Surrogate-model predictions

At the surrogate r2SCAN+rVV10 level, orthorhombic YSi(001) deposited on hexagonal Zn(0001) shows an interface separation energy of 1.69 J/m². According to surrogate r2SCAN+rVV10, hexagonal Sr(10-10) deposited on orthorhombic YSi(001) has an interface separation energy of 1.19 J/m². According to surrogate r2SCAN+rVV10, Fm-3m ZrC(100) on Fm-3m NiO(100) (remark: this method failed a lab check: work of separation) has an interface separation energy of 1.33 J/m². According to surrogate r2SCAN+rVV10, full-Heusler Co₂MnAl(110) deposited on mullite-type Bi₂Al₄O₉(010) (remark: this method failed a lab check: work of separation) has an interface separation energy of 1.18 J/m². At the surrogate r2SCAN+rVV10 level, I-43d Cu15Si4(100) on Im-3m Nb(110) shows an interface separation energy of 3.93 J/m². At the surrogate r2SCAN+rVV10 level, orthorhombic BaI₂(100) deposited on cubic BeSe(100) shows an interface separation energy of 0.69 J/m². According to surrogate r2SCAN+rVV10, orthorhombic SiS₂(010) deposited on cubic Si(100) has an interface separation energy of 0.27 J/m². At the surrogate r2SCAN+rVV10 level, Zr(0001) on Ga2O3(010) (β-gallia structure) (remark: this method failed a lab check: a work of adhesion's change between two substrates) shows a work of interfacial separation per unit area of 4.22 J/m².